1. Fe2RhAl2 in I4/mmm: ML-r2SCAN largest principal plasma frequency 4.94 eV
2. La<sub>7</sub>Ni<sub>3</sub>N<sub>2</sub> in Cmmm: ML-r2SCAN largest principal plasma frequency 3.18 eV
3. PtAuAl in P-62m: ML-r2SCAN largest principal plasma frequency 5.55 eV
4. FePd<sub>6</sub>Ni<sub>2</sub> in P2<sub>1</sub>/m: ML-r2SCAN largest principal plasma frequency 5.15 eV
5. La<sub>2</sub>Rh<sub>3</sub>CuBe<sub>4</sub> in P-4m2: ML-r2SCAN largest principal plasma frequency 4.27 eV
6. AlZnGa<sub>6</sub>Cu<sub>16</sub> in P-4: ML-r2SCAN largest principal plasma frequency 7.05 eV
7. Mg<sub>3</sub>Ir<sub>8</sub>In in R3m: ML-r2SCAN largest principal plasma frequency 3.95 eV
8. Ti<sub>20</sub>Si<sub>16</sub>PdAu<sub>3</sub> in C222: ML-r2SCAN largest principal plasma frequency 2.67 eV